Machine-learning estimates, not calculations

| crystal | symmetry | case | method | migration barrier [eV] |
|---|---|---|---|---|
| SiC | P63mc | Ta migration by the interstitial mechanism, 4H, charge +1 | estimated HSE06 | 2.67 |
| β-silicon nitride | P63/m | Cd_i migration, q = 0 | ML-estimated r2SCAN | 0.09 |
| SnO2 | P42/mnm | Y migration by the vacancy mechanism, rutile, on Sn's site, paired with a vacancy of Sn, charge -5 | surrogate HSE06 | 2.72 |
| β-gallium(III) oxide | C2/m | W_i migration, q = +2 | ML-predicted HSE06 | 1.32 |
| GaAs | F-43m | F migration by the interstitial mechanism, zinc-blende, charge +1 | ML-predicted HSE06 | 1.66 |
| gallium(III) phosphide (GaP) | - | Ru_i migration, q = +3 | ML-HSE06 | 1.63 |
| tetragonal zirconium dioxide | P42/nmc | Bi_i migration, q = +5 | ML-r2SCAN | 2.67 |